## BaGa2Se4 (Cccm)
ML-r²SCAN+rVV10 results
m_h* (DOS): 2.07 mₑ

## MgCN2(01-12)/InI(010)
ML-r²SCAN+rVV10 with HSE06 band edges results
ΔE_c (MgCN2 relative to InI): 2.06 eV

## P10H8MnO6 (C2/c)
ML-r²SCAN+rVV10 shifted to the HSE06 gap results
long-wavelength birefringence: 0.097

## NaLi2Ca2GaAs2Te2 (P2_1/c), neutral tellurium vacancy
ML-r²SCAN+rVV10 results
total magnetic moment change ΔM upon vacancy formation: 0.000 μB

## Y2Zr2MnFe2Ru (P-1)
ML-DFT (r2SCAN) results
interband imaginary permittivity ε″ at 5 eV: 8.30

## BaSrCaGa3Ni (R-3)
ML-r²SCAN+rVV10 results
plasmonic FOM (−Re ε/Im ε) at 633 nm: 0.25

## TiV2N2 (R-3m)
ML-DFT (r2SCAN) results
interband imaginary permittivity ε″ at 5 eV: 7.73

## SrAgScTe3 (P2_1/m), 300 K
ML-r²SCAN+rVV10 results
thermal diffusivity due to phonons: 0.83 mm²/s

## lithium ozonide (Imm2)
ML-r²SCAN and HSE06 results
maximum longitudinal piezoelectric stress coefficient: 0.30 C m⁻²

## scandium(III) sulfide (C2/m)
ML-hybrid DFT (HSE06) results
refr. index: 2.55

## Na2Zr3Sc6Al2Cu28 (P-31c)
ML-DFT (r2SCAN) results
remark: probably metallic, and in good metals electrons carry most of the heat
theoretical minimum κ_L: 0.87 W/m-K

## HgTiTeO6 (P2_1)
ML-DFT (r2SCAN) results
vib. free energy (100 K): 66.2 meV/atom

## HfMn2SiNi6Sn2 (R-3m)
ML-DFT (r2SCAN) results
C_abs/V of a small sphere in water (400–700 nm): 15.6 μm²/μm³

## Sr4MnNiP2O13 (P-3)
ML-r²SCAN+U results
high-frequency edge of the phonon DOS: 1080 cm^-1

## SmCrGe (P4/nmm)
ML-DFT (r2SCAN) results
L* value: 73.5

## WCo2Zn (Fm-3m)
ML-DFT (r2SCAN) results
T_lum (film thickness 10 nm): 10.3 %

## Nb6FeCo (Pm-3)
ML-DFT (r2SCAN) results
Re ε_r at 633 nm wavelength: -11.1

## Zr4V9CoB15 (I4mm)
ML-DFT (r2SCAN) results
electrical resistivity times electron MFP: 25.0 ×10⁻¹⁶ Ω m²

## BaAs2S4 (P1)
ML-r²SCAN+rVV10 results
vib. free energy (600 K): -167 meV/atom

## GeCrFeO6 (P42nm)
ML-r²SCAN+U results
Debye temperature: 740 K

## holmium(III) selenide (C2/c)
ML-r²SCAN+rVV10 shifted to the HSE06 gap results
birefringence at a wavelength of 589 nm: 0.074

## LiRuAlSi (F-43m)
ML-DFT (r2SCAN) results
R at λ = 633 nm: 48.4 %

## Ti3Ge2 (P4/mbm)
ML-DFT (r2SCAN) results
interband imaginary permittivity ε″ at 0.5 eV: 51

## NaPbPO4 (Pna21)
ML-r²SCAN shifted to the HSE06 gap results
predicted offset of the absorption onset above the band gap: 0.197 eV